Machine-learning estimates, not calculations

Formula  Case  Functional  Result
ferroelectric orthorhombic HfO2  Cd replacing Hf paired with Nb replacing Hf  surrogate DFT-HSE06  binding energy (positive if they attract) (Cd_Hf(-2) + Nb_Hf(0) → Cd_Hf–Nb_Hf(-2)) 0.18 eV
bixbyite In2O3  Ag replacing In paired with F replacing O  ML-DFT-HSE06  binding energy (positive if they attract) (between neutral defects) 2.33 eV